Within ML-r2SCAN, YRu2RhGa4 (R-3m) is found to have a reflectance (dip in reflectance) of 45.1 %.
Within ML-r²SCAN+rVV10, the orthorhombic Cr3C2(100)/hexagonal InN(10-10) interface is found to have an interface dipole of -0.19 eV.
Within ML-r2SCAN, Ca2SiGe3Rh3 (Fmmm) is found to have a resistivity times mean free path along worst axis of 27.4 ×10⁻¹⁶ Ω m².
PdMoCu13Sc4La6 (#12) was studied in ML-r2SCAN, where its permittivity at 633 nm (ε1) equals -5.1.
C10H12I4CoN2 (#2) was studied in ML-r²SCAN+rVV10 shifted to the HSE06 gap, where its onset of direct absorption at 1 per μm equals 3.33 eV.
Within ML-r2SCAN, Cu3Ca3Si (#12) is found to have an interband ε2 (1.5 eV) of 18.0.
Fm-3m CdF2(110) on P63/mmc MoS2(0001) was studied in ML-r²SCAN+rVV10, where its shortest distance across equals 2.83 Å.
CdPt5Ra4 (#12) was studied in ML-r2SCAN, where its interband ε2 (0.5 eV) equals 26.7.